Surrogate-model predictions

We ran ML-estimated HSE06 on a pair made of Si at the Al position and a Ni interstitial (Si_{Al}–Niᵢ) in w-aluminium nitride (remark: shallow levels aren't counted) and found that its trap level E_t − E_v (3+/2+) is 0.44 eV. When a pair made of Y at the W position and a N interstitial (Y_{W}–Nᵢ) in 2H-tungsten disulphide [P6₃/mmc, no. 194] is calculated with ML-HSE06, the binding energy (Y_{W}[-] + Nᵢ[0] → (Y_{W}–Nᵢ)[-], isolated defects minus complex) is 1.14 eV. When a pair made of Ga at the Al position and S at the O position (Ga_{Al}–S_{O}) in alpha-aluminium oxide is calculated with estimated HSE06, the binding energy (Ga_{Al}[2-] + S_{O}[0] → (Ga_{Al}–S_{O})[2-], isolated defects minus complex) is 0.79 eV. When Sᵢ diffusion in zinc blende ZnSe (q = +1) is calculated with ML-predicted r2SCAN, the migration barrier is 0.66 eV.